Estimates, from a fitted model

Columns: ML-estimated hardness [GPa]; ML-estimated Debye characteristic temperature [K]
Na4Pr2C5O15 2.89 410
Li2O5 1.85 470
EuO6 2.70 240
Sb6SrGeGa2S15 1.82 230
Ni3S 3.62 350
Cr2GaB2 10.0 700
ReP2 15.7 530
Ti0.32Zr0.68B2 23.7 980
Zr2NiOsBi2 5.4 280
Ba7Si6 2.50 210
Ti3Rh2 5.7 380
Si1.8914Ni1.04Ge0.0386 10.8 470
Ti2W3 6.7 340
Rb9DyO6 1.40 200
Mn0.86BFe0.14 16.9 750
P63/mmc Y10RuSi3 3.76 290
ZrTeSe 1.42 200
NiGeRh 4.17 340
P6/mcc Be3Ga2Si6O18 12.9 730
Cu3MgMn4O12 12.0 580
P21/c Na6GdB3O9 3.85 440
Zr3Si4C 8.6 550
Ga2Si2Pt 7.1 350
EuBi2Te2Se2 0.84 160
DyAlSe 3.97 290
CuSb2 3.73 240
Si2Pt 10.3 360
Mn2AlP 7.6 520
ZrPt2 4.77 250
Pbam TmMoB4 22.9 720
NdY 0.492 180
SrCo9Sn4 6.2 290